{"formula": "zirconium nitride (Zr6N7)", "sg": "P4/mmm, #123", "xc": "ML-r2SCAN meta-GGA", "estimated bandgap [eV]": 0.00}
{"formula": "LiTiP3O12", "sg": "P1, #1", "xc": "ML-HSE06 hybrid DFT", "estimated bandgap [eV]": 2.93}